Estimates for ideal, clean interfaces

NbAs2 (20-1) (C2/m)/MoTe2 (001) (P21/m) interface / ML-r²SCAN+rVV10 / ideal work of separation (W_sep) 0.5 J/m^2
TeO3 (01-12) (R-3c)/AlInN2 (010) (Pmc21) [wurtzite (10-10)] interface / ML-r²SCAN+rVV10 / ideal work of separation (W_sep) 2.3 J/m^2
P-62m Pd2Si(10-10) on Pbam Y4C5(010) / ML-r²SCAN+rVV10 / ideal work of separation (W_sep) 3.2 J/m^2
P-4m2 HgCdTe2(100) [zincblende (110)] on P4/nmm BiOBr(001) / ML-r²SCAN+rVV10 / ideal work of separation (W_sep) 0.2 J/m^2
MgGeAs2 (110) (I-42d)/KYS2 (0001) (R-3m) interface / ML-r²SCAN+rVV10 / ideal work of separation (W_sep) 0.2 J/m^2
Cmcm InVO4(010) on P3121 Te(10-10) / ML-r²SCAN+rVV10 / ideal work of separation (W_sep) 0.5 J/m^2
P-6m2 InSe(0001) on P63mc CdS(10-10) / ML-r²SCAN+rVV10 / ideal work of separation (W_sep) 0.3 J/m^2
Mo2N (101) (I41/amd)/SrPd5 (10-10) (P6/mmm) interface / ML-r²SCAN+rVV10 / ideal work of separation (W_sep) 4.6 J/m^2
K2PdCl4 (100) (P4/mmm)/BaS3 (101) (P-421m) interface / ML-r²SCAN+rVV10 / ideal work of separation (W_sep) 0.5 J/m^2
Sc5Si3 (10-10) (P63/mcm)/CaSnO3 (01-12) (R-3) interface / ML-r²SCAN+rVV10 (remark: this method failed a lab check: work of separation) / ideal work of separation (W_sep) 3 J/m^2
P4132 Mo3Al2C(110) on Fm-3m Ni(110) / ML-r²SCAN+rVV10 / ideal work of separation (W_sep) 4.5 J/m^2
NdCd (110) (Pm-3m)/InTe (110) (Fm-3m) interface / ML-r²SCAN+rVV10 / ideal work of separation (W_sep) 1.6 J/m^2
F-43m AgI(110) on Pnma GeSe(001) / ML-r²SCAN+rVV10 / ideal work of separation (W_sep) 0.2 J/m^2
Ta2C (10-10) (P-3m1)/MgSe2 (100) (Pa-3) interface / ML-r²SCAN+rVV10 (remark: this method failed a lab check: work of separation) / ideal work of separation (W_sep) 3.4 J/m^2
BaTiO3 (110) (P4mm)/Ta3N5 (110) (Cmcm) interface / ML-r²SCAN+rVV10 / ideal work of separation (W_sep) 1.6 J/m^2
Pd2B (101) (Pnnm)/Cu (111) (Fm-3m) interface / ML-r²SCAN+rVV10 / ideal work of separation (W_sep) 2.9 J/m^2
TbZn (100) (Pm-3m)/NbP (103) (I41md) interface / ML-r²SCAN+rVV10 / ideal work of separation (W_sep) 3.1 J/m^2
Nb (110) (Im-3m)/Cr2AlC (10-10) (P63/mmc) interface / ML-r²SCAN+rVV10 / ideal work of separation (W_sep) 3.5 J/m^2
Pbcm CaNb2O4(010) on Fm-3m CaO(100) / ML-r²SCAN+rVV10 / ideal work of separation (W_sep) 0.7 J/m^2
BaCu2Se2 (100) (Pnma)/Ca3WO6 (010) (P21/c) interface / ML-r²SCAN+rVV10 / ideal work of separation (W_sep) 1.2 J/m^2
SrY2O4 (001) (Pnma)/ZnAl2O4 (110) (Fd-3m) interface / ML-r²SCAN+rVV10 / ideal work of separation (W_sep) 1.8 J/m^2
Pm-3m PaIr3(100) on I4/mcm V5Si3(101) / ML-r²SCAN+rVV10 / ideal work of separation (W_sep) 5.6 J/m^2
PbBr2 (001) (Pnma)/YCuS2 (100) (Pnma) interface / ML-r²SCAN+rVV10 / ideal work of separation (W_sep) 0.5 J/m^2
Ir4Si5 (001) (P21/m)/SrS2 (112) (I4/mcm) interface / ML-r²SCAN+rVV10 (remark: this method failed a lab check: work of separation) / ideal work of separation (W_sep) 1.4 J/m^2
P213 RhSi(110) on C2/m Nb2Se(100) / ML-r²SCAN+rVV10 / ideal work of separation (W_sep) 2 J/m^2
Zr9S2 (101) (I41/amd)/W2C (010) (Pbcn) interface / ML-r²SCAN+rVV10 / ideal work of separation (W_sep) 5 J/m^2
P4/nmm CuMnAs(100) on P63/mmc BN(0001) / ML-r²SCAN+rVV10 (remark: this method failed a lab check: work of separation) / ideal work of separation (W_sep) 0.4 J/m^2
TaO2 (110) (P42/mnm)/ZrPtGe (001) (Pnma) interface / ML-r²SCAN+rVV10 / ideal work of separation (W_sep) 2 J/m^2
Al (111)/K-terminated KMgF3 (001) / ML-r²SCAN+rVV10 (remark: this method failed a lab check: a work of adhesion's change between two substrates) / separation work 0.3 J/m^2
NdCd (111) (Pm-3m)/Nb4AlC3 (0001) (P63/mmc) interface / ML-r²SCAN+rVV10 / ideal work of separation (W_sep) 3.1 J/m^2
MgAg (111) (Pm-3m)/MgAl2Se4 (0001) (R-3m) interface / ML-r²SCAN+rVV10 (remark: this method failed a lab check: work of separation) / ideal work of separation (W_sep) 0.4 J/m^2
Ca (111) (Fm-3m)/NdZn (111) (Pm-3m) interface / ML-r²SCAN+rVV10 / ideal work of separation (W_sep) 1.6 J/m^2